# Learned estimates of DFT results for known or invented materials

[ML-r²SCAN+rVV10 with HSE06 band edges] PdBi2/WSi2N4 monolayer contact (remark: this method failed a lab check): n-type barrier height = 0.69 eV
[ML-r²SCAN+rVV10 with HSE06 band edges] Nb2CS2/TiS3 monolayer contact (remark: this method failed a lab check): n-type barrier height = 0.84 eV
[ML-r²SCAN+rVV10 with HSE06 band edges] Pd(111)/SnS monolayer contact (remark: this method failed a lab check): n-type barrier height = 0.94 eV
[ML-r²SCAN+rVV10 with HSE06 band edges] VSe2/InSe monolayer contact (remark: this method failed a lab check): n-type barrier height = 1.05 eV
[ML-r²SCAN+rVV10 with HSE06 band edges] monolayer MoTe2 on Pb(111) (remark: this method failed a lab check): n-type barrier height = 0.44 eV
[ML-r²SCAN+rVV10 with HSE06 band edges] monolayer ZrS3 on Rh(111) (remark: this method failed a lab check): n-type barrier height = 0.34 eV
[ML-r²SCAN+rVV10 with HSE06 band edges] monolayer HfS2 on Mo(110) (remark: this method failed a lab check): n-type barrier height = 0.41 eV
[ML-r²SCAN+rVV10 with HSE06 band edges] Cr(110)/Bi2Se3 monolayer contact (remark: this method failed a lab check): n-type barrier height = -0.47 eV